Q: What does ML-HSE06 give for Nb3Mo2 (space group I4/mmm)?
A: The estimated energy band gap is 0.0 eV.

Q: What does ML-HSE06 give for Ba2CuBi6Ta6O27 (space group No. 71)?
A: The estimated energy band gap is 3.0 eV.

Task: estimate the ML-HSE06 result for Sr4Zr3Sn4Te5S9 (space group No. 139).
Answer: estimated energy band gap 0.1 eV

Task: estimate the ML-HSE06 result for Na2SrNpF8 (space group I-4m2).
Answer: estimated energy band gap 4.1 eV

Task: estimate the ML-HSE06 result for LaAlF6 (space group R-3).
Answer: estimated energy band gap 9.7 eV

Task: estimate the ML-HSE06 result for Y2In4SiPd7 (space group No. 65).
Answer: estimated energy band gap 0.0 eV

Task: estimate the ML-HSE06 result for RbSbClF3 (space group No. 61).
Answer: estimated energy band gap 5.6 eV

Q: What does ML-DD-r²SCANH with spin-orbit coupling give for H2C5Se3S (space group No. 2)?
A: The estimated energy band gap is 2.6 eV.

Q: What does ML-HSE06 give for Sr6Al4In4S9O9 (space group R32)?
A: The estimated energy band gap is 3.4 eV.

Q: What does ML-HSE06 give for Fe4Ga8Si (space group Cmce)?
A: The estimated energy band gap is 0.0 eV.

Task: estimate the ML-HSE06 result for Cs3ErI6 (space group P42/m) (remark: 4f levels left out).
Answer: estimated energy band gap 4.4 eV

Q: What does ML-HSE06 give for Fr2K4SrNb2ClO19 (space group No. 1)?
A: The estimated energy band gap is 2.4 eV.